Estimates for ideal, clean interfaces

surrogate r2SCAN+rVV10 gives Ru₂B₃(101̄2) on a LiH(100) substrate (remark: this method failed a lab check: work of separation) a work of separation of 1.83 J/m².
surrogate r2SCAN+rVV10 predicts that HfN(100) on a HoTl(111) substrate has a work of separation of 1.8 J/m².